Formula, Space group, Theory, Result
Re4In3Si, "Pm, #6", ML-r²SCAN, absorption of a small sphere in water (700 to 1350 nm) 3.87 μm²/μm³
Ra5Tm8Zn4O21, "I4/m, #87", ML-r²SCAN, hole mass (in the ab plane) 3.10 m_e
CaMg5Zn2Co3Tc9, "P2_1/c, #14", ML-r²SCAN, longitudinal sound speed 5.15 km/s
RuGe, "C2/m, #12", ML-r²SCAN, density 10.0 g/cm³